Sm4O4Se3 [Amm2, orthorhombic]
functional: ML-r²SCAN
magnitude of the hydrostatic piezoelectric coefficient dh: 0.40 pC/N